Estimated by a model fitted to DFT

crystal	symmetry	system	method	remark	result
ferroelectric orthorhombic HfO2	-	defect pair of a W substitutional on Hf and a Be interstitial defect	ML-HSE06	-	pairing energy (neutral defects, isolated defects minus complex) 0.64 eV
diamond cubic Si	Fd-3m	Ag on Si's site next to interstitial Ni	ML-estimated HSE06	-	pairing energy ((Ag_{Si}–Ni_{i}) (q = +1) from Ag_{Si} (q = +1) + Ni_{i} (q = 0), isolated defects minus complex) 0.84 eV
alpha-quartz SiO2	-	defect pair of a Cu interstitial defect and a N interstitial defect	surrogate HSE06	-	pairing energy ((Cu_{i}–N_{i}) (q = +1) from Cu_{i} (q = +1) + N_{i} (q = 0), isolated defects minus complex) 1.2 eV
zinc-blende Si0.5Ge0.5	F-43m, cubic	defect pair of a Cr substitutional on Ge and a Ni interstitial defect, an ordered alloy	surrogate HSE06	-	pairing energy (neutral defects, isolated defects minus complex) 0.34 eV
hexagonal GaN	-	defect pair of an Al substitutional on Ga and a La substitutional on Ga	ML-HSE06	-	pairing energy ((Al_{Ga}–La_{Ga}) (q = +1) from Al_{Ga} (q = 0) + La_{Ga} (q = +1), isolated defects minus complex) 0.1 eV
monoclinic ordered Hf0.5Zr0.5O2	Pc, monoclinic	defect pair of a Mn substitutional on Hf and a F interstitial defect, an ordered alloy	estimated HSE06	shallow levels aren't counted	(2+/+) level relative to the valence band maximum 0.53 eV
cubic diamond (C)	-	defect pair of a vanadium substitutional and the C self-interstitial	ML-predicted HSE06	shallow levels aren't counted	(+/0) level's depth below the conduction band minimum 3.79 eV
monoclinic ZrO2	P2_1/c, monoclinic	W_{i} migration, +3 charge state	ML-r2SCAN	-	migration barrier 2.68 eV
Cu2O	Pn-3m	Mo migration by the interstitial mechanism, cuprite, charge +2	estimated r2SCAN	-	migration barrier 0.76 eV
In2O3	Ia-3	Ge migration by the interstitial mechanism, bixbyite, charge +4	ML-estimated HSE06	-	migration barrier 1.55 eV
α-quartz GeO2	P3_121, trigonal	defect pair of a P substitutional on Ge and a Be interstitial defect	ML-HSE06	-	pairing energy ((P_{Ge}–Be_{i}) (q = -1) from P_{Ge} (q = -1) + Be_{i} (q = 0), isolated defects minus complex) 1.37 eV
2H-WSe2	P63/mmc	Li on W's site next to Mo on W's site	estimated HSE06	-	pairing energy (neutral defects, isolated defects minus complex) 0.12 eV
cubic ZnS	-	defect pair of a F interstitial defect and an O interstitial defect	ML-predicted HSE06	-	pairing energy ((F_{i}–O_{i}) (q = +1) from F_{i} (q = +1) + O_{i} (q = 0), isolated defects minus complex) 0.73 eV
Sc2O3	Ia-3	Ta migration by the interstitial mechanism, bixbyite, charge +3	ML-predicted HSE06	-	migration barrier 2.19 eV
tetragonal ZrSiO4	I4_1/amd, tetragonal	defect pair of a Ge substitutional on Zr and a Sr substitutional on Si	estimated HSE06	shallow levels aren't counted	(2+/+) level relative to the valence band maximum 0.48 eV
zinc-blende GaAs	-	defect pair of As on the Ga site and a Hf substitutional on Ga	ML-estimated HSE06	-	pairing energy (neutral defects, isolated defects minus complex) 0.23 eV
4H-SiC	P63mc	F on C's site next to Pd on Si's site	surrogate HSE06	-	pairing energy ((F_{C}–Pd_{Si}) (q = +1) from F_{C} (q = +1) + Pd_{Si} (q = 0), isolated defects minus complex) 3.16 eV
zinc-blende CdTe	-	defect pair of a Nb substitutional on Cd and a vacancy on the Cd sublattice	ML-estimated HSE06	-	pairing energy ((Nb_{Cd}–V_{Cd}) (q = +1) from Nb_{Cd} (q = +1) + V_{Cd} (q = 0), isolated defects minus complex) 0.19 eV
hafnon (HfSiO4)	-	defect pair of a Cd substitutional on Si and a F substitutional on O	ML-estimated HSE06	-	pairing energy (Fermi energy at the valence band edge, isolated defects minus complex) 0.48 eV
fcc Pt	Fm-3m, cubic	V_{Pt}-mediated Ta_{Pt} diffusion	estimated r2SCAN	-	migration barrier 1.53 eV
cubic BN	-	defect pair of a S substitutional on N and a Ni interstitial defect	ML-HSE06	shallow levels aren't counted	(+/0) level relative to the valence band maximum 4.25 eV
zincite (ZnO)	-	defect pair of a B substitutional on Zn and the Zn self-interstitial	surrogate HSE06	-	pairing energy (neutral defects, isolated defects minus complex) 0.89 eV
wurtzite AlN	-	defect pair of a Mn substitutional on Al and a Zn substitutional on Al	ML-predicted HSE06	-	pairing energy ((Mn_{Al}–Zn_{Al}) (q = -1) from Mn_{Al} (q = 0) + Zn_{Al} (q = -1), isolated defects minus complex) 0.19 eV
β-Si3N4	-	defect pair of an Al substitutional on Si and a S substitutional on N	surrogate HSE06	shallow levels aren't counted	(+/0) level's depth below the conduction band minimum 5.62 eV
bixbyite Y2O3	-	defect pair of a Ga substitutional on Y and a Mg substitutional on Y	ML-HSE06	shallow levels aren't counted	(+/0) level relative to the valence band maximum 1.07 eV
β-Ga2O3	C2/m	Mo on Ga's site next to Sb on Ga's site	ML-predicted HSE06	shallow levels aren't counted	(3+/2+) level relative to the valence band maximum 2.5 eV
cubic MgO	Fm-3m, cubic	defect pair of a C substitutional on Mg and a Te substitutional on O	estimated HSE06	shallow levels aren't counted	(4+/2+) level relative to the valence band maximum 0.85 eV
Ge-I	-	defect pair of a Ba substitutional and a H interstitial defect	estimated HSE06	shallow levels aren't counted	(+/-) level's depth below the conduction band minimum 0.41 eV
monoclinic InGaZnO4	P2/m, monoclinic	defect pair of a B substitutional on Zn and a La substitutional on In, an ordered alloy	ML-predicted HSE06	shallow levels aren't counted	(2+/+) level's depth below the conduction band minimum 2.88 eV
2H-WS2	P63/mmc	Cu on W's site next to Se on S's site	ML-estimated HSE06	shallow levels aren't counted	(2-/3-) level's depth below the conduction band minimum 0.09 eV
Si2N2O	Cmc21	Be on Si's site next to F on O's site	ML-HSE06	-	pairing energy (neutral defects, isolated defects minus complex) 5.8 eV
ZnTe	F-43m	F on Te's site next to interstitial Fe	surrogate HSE06	-	pairing energy ((F_{Te}–Fe_{i}) (q = +1) from F_{Te} (q = +1) + Fe_{i} (q = 0), isolated defects minus complex) 0.4 eV